Q: What does ML-r2SCAN+rVV10 give for C14H18O10Se2 in P-1?
A: The distance to the next conduction band is 0.2 eV.

Q: What does ML-r2SCAN+rVV10 give for potassium yttrium magnesium fluoride (KYMgF6) in P-1?
A: The distance to the next conduction band is 1.2 eV.

Q: What does ML-DFT (r2SCAN) give for beryllium chloride (BeCl2) in P41212?
A: The distance to the next conduction band is 0.2 eV.

Task: estimate the ML-DFT (r2SCAN) result for praseodymium protactinium oxide (PrPaO4) in I41/amd.
Answer: distance to the next conduction band 0.1 eV

Q: What does ML-r2SCAN+rVV10 give for Pb7H11InN10O6 in I212121?
A: The distance to the next conduction band is 0.5 eV.

Task: estimate the ML-r2SCAN+rVV10 result for MgK4I3Cl3 in C2.
Answer: distance to the next conduction band 1.1 eV

Q: What does ML-DFT (r2SCAN) give for Nd4O4Te3 in Amm2?
A: The distance to the next conduction band is 1.2 eV.

Task: estimate the ML-DFT (r2SCAN) result for Pb2SbO8Se2Cl in P21.
Answer: distance to the next conduction band 0.1 eV

Q: What does ML-r2SCAN+rVV10 give for C2H12Cl4N6Sn in P-1?
A: The distance to the next conduction band is 0.6 eV.

Q: What does ML-DFT (r2SCAN) give for radium magnesium hafnium oxide (RaMg2Hf2O7) in I4/mmm?
A: The distance to the next conduction band is 0.1 eV.

Task: estimate the ML-r2SCAN+rVV10 result for BaHfCl6 in P63.
Answer: distance to the next conduction band 0.0 eV

Task: estimate the ML-r2SCAN+rVV10 result for Al8H7N3 in C2/c.
Answer: distance to the next conduction band 0.1 eV

Q: What does ML-r2SCAN+rVV10 give for strontium bismuth oxide (Sr4Bi2O) in P21/m?
A: The distance to the next conduction band is 0.6 eV.

Task: estimate the ML-DFT (r2SCAN) result for CeOSe in P4/nmm.
Answer: distance to the next conduction band 0.0 eV

Task: estimate the ML-DFT (r2SCAN) result for lead aluminum sulfide (PbAl2S4) in Cccm.
Answer: distance to the next conduction band 0.1 eV

Task: estimate the ML-DFT (r2SCAN) result for Ca2Na4RbCs2H11 in P4/mmm.
Answer: distance to the next conduction band 0.4 eV

Q: What does ML-r2SCAN+rVV10 give for Hg8H14N2O9Sr in C2/c?
A: The distance to the next conduction band is 0.5 eV.

Task: estimate the ML-r2SCAN+rVV10 result for Ge9C8N2F20 in P21.
Answer: distance to the next conduction band 0.0 eV

Task: estimate the ML-DFT (r2SCAN) result for KAu(SO4)2 in Pmn21.
Answer: distance to the next conduction band 0.1 eV

Q: What does ML-DFT (r2SCAN) give for chromium oxide (Cr8O21) in P-1?
A: The distance to the next conduction band is 0.0 eV.

Q: What does ML-r2SCAN+rVV10 give for RbSH in P21/m?
A: The distance to the next conduction band is 0.8 eV.

Task: estimate the ML-DFT (r2SCAN) result for CaCdBeSeO4F4 in I-4m2.
Answer: distance to the next conduction band 2.4 eV

Q: What does ML-r2SCAN+rVV10 give for Sr6TiSi5O18 in C2?
A: The distance to the next conduction band is 0.1 eV.

Q: What does ML-r2SCAN+rVV10 give for Ca4AsBr5 in I-43d?
A: The distance to the next conduction band is 0.0 eV.

Q: What does ML-r2SCAN+rVV10 give for thallium aluminum bromide (TlAlBr4) in Pnma?
A: The distance to the next conduction band is 0.0 eV.

Q: What does ML-r2SCAN+rVV10 give for KGeGaTe3 in C2/c?
A: The distance to the next conduction band is 0.4 eV.

Q: What does ML-r2SCAN+rVV10 give for Ba2MgAsP in Cmc21?
A: The distance to the next conduction band is 0.6 eV.

Q: What does ML-r2SCAN+rVV10 give for Sr2OSe in Pmn21?
A: The distance to the next conduction band is 0.4 eV.

Q: What does ML-DFT (r2SCAN) give for Li3AuSeTe in I213?
A: The distance to the next conduction band is 0.1 eV.

Task: estimate the ML-r2SCAN+rVV10 result for Ho4Se4SO in Immm.
Answer: distance to the next conduction band 1.1 eV

Task: estimate the ML-DFT (r2SCAN) result for Al7NbPa7Zr7KO45 in P-1.
Answer: distance to the next conduction band 0.0 eV

Task: estimate the ML-r2SCAN+rVV10 result for scandium titanium tin oxide (Sc2TiSnO6) in R-3.
Answer: distance to the next conduction band 0.2 eV